Estimated by a model fitted to DFT

{"formula": "Hf5Te4 (110) with a HfGe2 (010) overlayer", "xc": "ML-r²SCAN+rVV10", "work of separation [J/m²]": 1.68}
{"formula": "monoclinic Ga2O3 (100) with a PtF4 (100) overlayer", "xc": "ML-r²SCAN+rVV10", "work of separation [J/m²]": 1}
{"formula": "Si (111) with a RbTmO2 (10-14) overlayer", "xc": "ML-r²SCAN+rVV10", "work of separation [J/m²]": 1.45}
{"formula": "CsAgO (110) with a SnO2 (100) overlayer", "xc": "ML-r²SCAN+rVV10", "work of separation [J/m²]": 0.54}
{"formula": "K2PtS2 (001) with a TaSe3 (10-2) overlayer", "xc": "ML-r²SCAN+rVV10", "remark": "this method failed a lab check: work of separation", "work of separation [J/m²]": 0.47}
{"formula": "Pd (001) on a TiO2-terminated BaTiO3 (001) substrate", "xc": "ML-r²SCAN+rVV10", "remark": "this method failed a lab check: a work of adhesion's change between two substrates", "work of separation [J/m²]": 1.54}
{"formula": "Pnma SrRuO3(100) on P63mc GaN(11-20)", "xc": "ML-r²SCAN+rVV10", "remark": "this method failed a lab check: work of separation", "work of separation [J/m²]": 1.16}
{"formula": "RuAl(110) on Al-ended Ti3AlC2(0001) (312 MAX structure)", "xc": "ML-r²SCAN+rVV10", "remark": "this method has passed no lab check, and failed one on pairs that react", "work of separation [J/m²]": 4.07}
{"formula": "Cmc21 WP2(111) on Pm-3m TbZn(110)", "xc": "ML-r²SCAN+rVV10", "work of separation [J/m²]": 3.13}
{"formula": "Pnma Co2Si(001) on C2/m Ga4GeO8(001)", "xc": "ML-r²SCAN+rVV10", "remark": "this method failed a lab check: work of separation", "work of separation [J/m²]": 2.04}
{"formula": "P63/mmc PdTe(10-11) on Pnma PtSi(100)", "xc": "ML-r²SCAN+rVV10", "work of separation [J/m²]": 1.86}
{"formula": "SrPo (100) with a TiN (100) overlayer", "xc": "ML-r²SCAN+rVV10", "remark": "this method failed a lab check: work of separation", "work of separation [J/m²]": 0.59}
{"formula": "LaNi2 (100) with a TiRe (111) overlayer", "xc": "ML-r²SCAN+rVV10", "work of separation [J/m²]": 4.03}
{"formula": "Co2AlSi2 (11-20) with an ErMg (110) overlayer", "xc": "ML-r²SCAN+rVV10", "work of separation [J/m²]": 3.07}
{"formula": "BaPd (010) with a Hf3Ge2 (100) overlayer", "xc": "ML-r²SCAN+rVV10", "work of separation [J/m²]": 1.67}
{"formula": "hexagonal C (0001) with a ThP (100) overlayer", "xc": "ML-r²SCAN+rVV10", "work of separation [J/m²]": 0.39}